Wherever a method is named below, the value is a machine-learned estimate of what it would give, not a calculation or measurement. Some random noise has been added.

Method: surrogate r2SCAN; property: segregation energy (final minus initial energy as the dopant leaves the semiconductor interior for the best interface site); structure: substitutional magnesium on the Si site at the buried interface of HfW₂-covered Si (110) (remark: an idealized interface); value: about -2.94 eV.
Applied to tin substituting for Si at an interface site in the Ni₃Ge/Si (001) stack (remark: an idealized interface), surrogate r2SCAN gives the solute segregation energy (energy with the dopant at its preferred interface site less that with it in the semiconductor) as -0.59 eV.
Result for the PdCu₃/Si (110) heterointerface hosting substitutional carbon (remark: an idealized interface), surrogate r2SCAN level, best-site segregation energy: -0.8 eV.
Checked the surrogate r2SCAN dopant segregation energy (positive if the dopant prefers the semiconductor interior to every interface site) for NiSi on Ge (001) with phosphorus at a site normally held by Ge at the interface (remark: an idealized interface) and got about -1.1 eV.
This section concerns one chlorine atom in an interstitial position at the plane of contact between LaOs₂ and Si (111) (remark: an idealized interface), whose interfacial dopant segregation energy in surrogate r2SCAN is -3.04 eV.
The short answer is that the surrogate r2SCAN dopant segregation energy (best interface site relative to the semiconductor interior, negative if the interface is preferred) for a substitutional bismuth atom sitting between the NbGe₂ film and the Si (001) surface (remark: an idealized interface) is -0.89 eV.
The table lists the surrogate r2SCAN solute segregation energy (energy with the dopant at its preferred interface site less that with it in the semiconductor) for the tantalum interstitial at the Ge (001) face beneath a layer of Lu₃Si₅ (AlB2 type with ordered vacancies) (remark: an idealized interface) as -3.93 eV.
For a system consisting of the boron interstitial at the interface of Pd on Si (001) (remark: an idealized interface), the surrogate r2SCAN interfacial dopant segregation energy is about -2.6 eV.
For the magnesium-on-Si substitution at the junction of LaGa₂ and Si (001) (remark: an idealized interface), the surrogate r2SCAN segregation energy (dopant energy at the best interface site minus that inside the semiconductor) is about -3.3 eV.
Method: surrogate r2SCAN; property: dopant segregation energy (best interface site relative to the semiconductor interior, negative if the interface is preferred); structure: boron at an interstitial site at the boundary between Si (001) and a film of PdGe (remark: an idealized interface); value: about -2.9 eV.
